Neural-network predictions for real and hypothetical materials.

ML-HSE06, on the structure from r2SCAN+U+rVV10 gives bismuth scandate (space group R3c, No. 161) an optical permittivity ε_opt of 5.1.

ML-r2SCAN and r2SCAN+rVV10 gives HgK6O4 (space group P63mc, No. 186) an optical permittivity ε_opt of 3.3.

ML-DFT (r2SCAN) gives MnGaPS (space group P3m1) an optical dielectric constant calculated with r2SCAN of 7.6.

ML-hybrid DFT (HSE06) gives GaMg4LiF12 (space group P21, No. 4) an optical permittivity ε_opt of 2.0.

ML-DFT (r2SCAN) predicts that Ge13H26C13Se2N2O2 (space group P21, No. 4) has an optical dielectric constant calculated with r2SCAN of 3.8.

ML-DFT (r2SCAN) gives Zr3Li2O7 (space group P21/m, No. 11) an optical permittivity ε_opt of 4.0.

ML-DFT (r2SCAN) predicts that Bi3SbO6 (space group P21/m, No. 11) has an optical permittivity ε_opt of 6.0.

ML-DFT (r2SCAN) predicts that Zn3CdB6O13 (space group R3m, No. 160) has an optical dielectric constant calculated with r2SCAN of 3.2.